Rough figures, taken from calculations and perturbed at random

β-gallia, pair made of In incorporated on the Ga sublattice and the Ga vacancy (InGa–VGa) by approximate hybrid DFT (HSE06) (remark: In_Ga–v_Ga(+1) can rearrange into a lower defect; In_Ga–v_Ga can rearrange into a lower defect; the host may rearrange around In_Ga–v_Ga(+1); v_Ga(+1) can rearrange into a lower defect; the host may rearrange around v_Ga(+1); v_Ga can rearrange into a lower defect) → binding energy Eb (positive means attraction) for In_Ga× + V_Ga• ⇌ (In_Ga–V_Ga)• -1.42 eV
BN (space group F-43m), Be on B's site next to Mg on B's site by approximate hybrid DFT (HSE06) → E(-1/-2) - E_VBM 1.83 eV